Estimated by a model fitted to DFT

formula; theory; remark; work of separation [J/m²]
TiO2 (101) (I41/amd)/orthorhombic TlAgTe (101); surrogate r2SCAN+rVV10; -; 0.4
monoclinic Cu2SnS3 (010)/hexagonal GaN (11-20); surrogate r2SCAN+rVV10; -; 0.7
Al3Sc (111) deposited on SiC (10−10) (4H type); surrogate r2SCAN+rVV10; this method failed its lab check; 3
Fd-3m CoAl2O4(110) on Cmc21 HfGeTe4(010); surrogate r2SCAN+rVV10; -; 0.6
P21/m ZrTe3(001) on Fm-3m NaBr(100); surrogate r2SCAN+rVV10; this method failed a lab check: work of separation; 0.2
cubic BeS (110)/rhombohedral KTbS2 (10-14); surrogate r2SCAN+rVV10; -; 0.3
orthorhombic SrZnO2 (001)/hexagonal perovskite Ba5Ta4O15 (0001); surrogate r2SCAN+rVV10; -; 0.7
Pm-3m YbIn(111) on Fm-3m Mg2Si(111); surrogate r2SCAN+rVV10; this method failed a lab check: work of separation; 1.3
hexagonal SrAg5 (11-21)/pyroxene-type BiGaO3 (010); surrogate r2SCAN+rVV10; this method failed a lab check: work of separation; 1.1
orthorhombic YSi (111)/NiAs-type RhTe (10-10); surrogate r2SCAN+rVV10; -; 1.6
trigonal CaIr2P2 (0001)/hexagonal WSe2 (0001); surrogate r2SCAN+rVV10; -; 0.6
Fm-3m Pt(100) on Pm-3m YbIn(110); surrogate r2SCAN+rVV10; -; 4.3